ML estimates for known or invented materials (not calculations)

Calculations on the gold germanide Au5Ge in Cmmm, no. 65 with ML-r²SCAN yield a L* (CIELAB colour) of 85.3.

Calculations on the Dy-Au-Al-Pd compound Dy2AuAl6Pd4 in R-3m, no. 166 with ML-r²SCAN yield a L* (CIELAB colour) of 76.6.

With ML-r²SCAN, we obtain for La6Al6CoIr4Ru in P1 a L* (CIELAB colour) of 76.8.

Calculations on the Pd-Ag-Ga compound Pd9Ag2Ga in P4/mmm, no. 123 with ML-r²SCAN yield a L* (CIELAB colour) of 83.7.

With ML-r²SCAN, we obtain for Ta3Nb3Fe6Ni2Bi3P7 in I4/mmm a L* (CIELAB colour) of 76.8.

Calculations on the Sr-Rh-Au compound SrRh4Au6 in I-42m, no. 121 with ML-r²SCAN yield a L* (CIELAB colour) of 80.1.

Calculations on Sn6Ni5Cu3Ga4Zr4 in P-3m1, no. 164 with ML-r²SCAN yield a L* (CIELAB colour) of 76.6.

Calculations on Mg4ZnIn2Sn in Pc with ML-r²SCAN yield a L* (CIELAB colour) of 91.1.